Estimated by a model fitted to DFT

surrogate DFT-HSE06 predicts that Mo_{Ge}–Sb_{Ge} in rutile GeO2 has a binding energy E_b for neutral pair from neutral constituents (energy cost of separating the pair) of 0.16 eV. ML-estimated DFT-r2SCAN predicts that B migration by the interstitial mechanism in In2O3 (space group Ia-3) (bixbyite, charge +1) has a migration barrier of 1.63 eV. surrogate DFT-r2SCAN predicts that Ti migration by the interstitial mechanism in Si (space group Fd-3m) (diamond-cubic, charge -1) has a migration barrier of 1.69 eV. estimated DFT-HSE06 predicts that interstitial Lu (Lu_{i}) diffusion in zincblende GaP (charge state +1) has a migration barrier of 1.49 eV.